A fitted model's guesses

N impurity in Cu at T = 800 K | ML-r2SCAN | GB segregation free energy: -0.57 eV